Output of a DFT surrogate for real and hypothetical materials (not calculations):

ML-HSE06 hybrid DFT run on TbBaNaBr₆ in R3m (remark: 4f levels left out) finished: predicted energy gap = 5.35 eV
ML-HSE06 hybrid DFT run on Cu₅Mn₇P₂O₂₄ in P4mm finished: predicted energy gap = 0.99 eV
ML-HSE06 hybrid DFT run on Be15FeS16 in I-43m finished: predicted energy gap = 2.75 eV
ML-HSE06 hybrid DFT run on C₂₂Ag₂₄N₂Te₆ in P1̄ finished: predicted energy gap = 0.00 eV